Machine-learning estimates for possibly hypothetical materials (not simulated directly):

ML-r2SCAN run on MgNi5As4 [No. 105], (106)-oriented surface finished: work function = 4.6 eV
ML-r2SCAN run on TmLuSe3 [No. 174] finished: bulk elastic modulus = 63 GPa
ML-r2SCAN run on Hf2N2Po [No. 139] finished: bulk elastic modulus = 111 GPa
ML-r²SCAN+rVV10 run on ZnAl2GeN4 [No. 121], (112)-oriented surface finished: ionisation energy = 5.4 eV
ML-r2SCAN run on Ho2AlNi3Pb [No. 99] finished: bulk elastic modulus = 88 GPa
ML-r²SCAN with hybrid band edges run on a-Zn0.7Ti0.3O1.3–Ge interface (remark: a learned potential made the glass; this method failed a lab check) finished: conduction-band offset (Zn0.7Ti0.3O1.3 minus Ge) = 1.4 eV
ML-r2SCAN run on PdAg2 [No. 139] finished: formation energy = -0.1 eV atom⁻¹
ML-HSE06 run on SiScAlOx glass (Si:Sc:Al = 65:29:6) (remark: a learned potential made the glass) finished: estimated electronic gap counting tail states = 5.6 eV
ML-HSE06 run on SrCu2O4 [No. 53], (111)-oriented surface, from the bulk band edges finished: ionisation energy = 7.2 eV
ML-r²SCAN with HSE06's shift run on amorphous Si61Ca23P16 oxide (remark: a learned potential made the glass; this method failed a lab check) finished: estimated Tauc gap = 7.0 eV
ML-r2SCAN run on YAlTaSiOx glass (Y:Al:Ta:Si = 43:30:16:11) (remark: a learned potential made the glass) finished: energy of formation = -3.4 eV atom⁻¹
ML-r2SCAN run on Sr2La4Sn5Bi5 [I41/amd] finished: plasma energy ħω_p = 2.4 eV
ML-r2SCAN run on GeSi2Se6 [No. 15], at 300 K finished: lattice thermal conductivity κ_pure of isotopically pure material = 1.7 W/m-K
ML-r2SCAN run on BaYScNi6Au2 [P4mm] finished: formation energy = -0.3 eV atom⁻¹
ML-r²SCAN+rVV10 run on zirconium lead oxide glass (Pb/(Zr+Pb) = 0.11) (remark: a learned potential made the glass) finished: formation energy E_f = -3.5 eV atom⁻¹
ML-r²SCAN with HSE06 band edges run on Er2Pt in contact with β-Ga2O3(-201) (remark: this method failed a lab check; 4f levels left out) finished: φBn = -0.3 eV
ML-r2SCAN run on InP3 [R-3m] finished: shear modulus G = 28 GPa
ML-r2SCAN run on Sc2CoNiGa10 [P4/mmm] finished: bulk elastic modulus = 102 GPa
ML-r²SCAN+rVV10 run on Lu6TaMoBr3O13 [No. 143] finished: estimated E_gap = 1.8 eV
ML-r2SCAN run on amorphous Mg49S46Ta3Ti2 oxide (remark: a learned potential made the glass) finished: energy of formation = -2.6 eV atom⁻¹
ML-r2SCAN run on Ca3SiO5 (C3S) [No. 140], Si_Ca + Ca_Si antisite pair, charge: 0 finished: ΔE for site exchange of a nearby atom pair = 5.9 eV
ML-r²SCAN, quasi-harmonic to first order run on Cu8B2P2S7 [Pmn21] finished: r2SCAN-calculated average linear thermal expansivity at room temperature = 12 ppm/°C
ML-r²SCAN+rVV10 run on Sr2Y2Sc4Se11 [No. 51], (112)-oriented surface finished: ionisation energy = 5.4 eV
ML-r2SCAN run on Fe2Pt7 [No. 55], neutral Pt vacancy, Pt-rich finished: ΔEf = 1.1 eV
an ML model of the study of a defect (r²SCAN, against HSE06's band edges) run on Ag2ZnIn2S5 [Cm], interstitial N (remark: further charges may be stable) finished: defect formation enthalpy at mid-gap EF under the growth conditions most favourable to the defect = 3.6 eV
ML-r2SCAN run on SrGa [Cmcm] finished: estimated E_gap = 0.0 eV
ML-r2SCAN run on glassy Zr–Mo–Ir–B (66 at.% Zr, 18 at.% Mo, 12 at.% Ir and 4 at.% B) (remark: a learned potential made the glass) finished: formation energy E_f = -0.2 eV atom⁻¹
ML-r2SCAN run on Ti (titanium) [No. 194], isolated Zn impurity finished: solution energy relative to the elemental solute = -0.3 eV
ML-r2SCAN run on CaMgPd5P2 [No. 123] finished: plasma energy ħω_p = 3.5 eV
ML-r2SCAN run on NaInTe [No. 63], (111)-oriented surface finished: surface energy = 0.3 J/m²
ML-r2SCAN run on HoCo3Si2Mo14C4 [No. 74] finished: shear modulus G = 124 GPa
ML-r2SCAN run on MgO6As3P [No. 187] finished: estimated E_gap = 3.6 eV